Estimated by a model fitted to DFT

Pnma IrGe(101) on P6/mmm YGa2(11-20) was studied in ML-r²SCAN+rVV10, where its separation work equals 2.95 J/m2.